Estimates from a network trained on simulations for materials that may not exist (not simulated directly)

AgSbO3 (space group Pn-3), (100) surface | ML-RPBE | nitrogen adsorption energy calculated with the RPBE functional: 2.33 eV
Fe$_6$Cu$_{16}$Ga$_7$(100) (space group Fm$\bar{3}$m, no. 225) | ML-RPBE | oxygen adsorption energy calculated with the RPBE functional: -0.13 eV
BaAg$_2$Si$_2$(112) (space group I4/mmm, no. 139) | ML-RPBE | chlorine adsorption energy calculated with the RPBE functional: -1.55 eV
Ti$_2$CoGa(102) (space group P4/mmm, no. 123) | ML-r2SCAN | r²SCAN ΔE$_{ads}$(F): -2.51 eV